Predictions of a model fitted to DFT for known or invented materials (not simulated directly).

ML-r2SCAN meta-GGA run on orthorhombic Pd5Ga6Gd (Cmce) finished: bulk modulus = 127 GPa
ML-r2SCAN meta-GGA run on tetragonal Zn5Ni4Rh (P4/mmm) finished: bulk modulus = 176 GPa
ML-r2SCAN+rVV10 run on Sr7MgBi4I4 (Pc) finished: bulk modulus = 24.5 GPa
ML-r2SCAN meta-GGA run on Y2MnO5 (Pmna) finished: bulk modulus = 167 GPa
ML-r2SCAN meta-GGA run on tetragonal Ag3SrCa2 (P4/mmm) finished: bulk modulus = 36.5 GPa
ML-r2SCAN meta-GGA run on orthorhombic Rh2OsMo (Pmc21) finished: bulk modulus = 327 GPa
ML-r2SCAN meta-GGA run on monoclinic Gd2Te4O15 (P21/c) finished: bulk modulus = 103 GPa
ML-r2SCAN+U run on CaSnF4 (P4/nmm) finished: bulk modulus = 41.4 GPa
ML-r2SCAN meta-GGA run on ScTi6Ge4 (Immm) finished: bulk modulus = 124 GPa
ML-GGA-PBEsol run on Ac2GaBO6 (Fm-3m) finished: bulk modulus = 191 GPa
ML-r2SCAN meta-GGA run on hexagonal AlCdCN3 (P63/m) finished: bulk modulus = 120 GPa
ML-r2SCAN meta-GGA run on Ag4SnSe4 (Cmcm) finished: bulk modulus = 43.3 GPa